Surrogate-model predictions

ML-estimated hybrid DFT (HSE06) predicts that Al-vacancy-assisted migration of Al-site Sr in zincblende AlAs (charge state -4) has a migration barrier of 2.3 eV.
surrogate hybrid DFT (HSE06) predicts that Sb on Ti's site next to Sc on Ti's site in rutile TiO2 (P42/mnm) (remark: shallow levels aren't counted) has a (2+/0) defect level above the top of the valence band of 0.28 eV.
ML-predicted DFT (r2SCAN) predicts that diffusion of interstitial Au in tetragonal ZrO₂ (charge state +3) has a migration barrier of 2.24 eV.
estimated hybrid DFT (HSE06) predicts that Se on N's site next to interstitial H in h-BN (P63/mmc) has a binding energy for (Se_N-Hᵢ) (q = 0) formed from Se_N (q = +1) + Hᵢ (q = -1) (positive = bound) of 2.07 eV.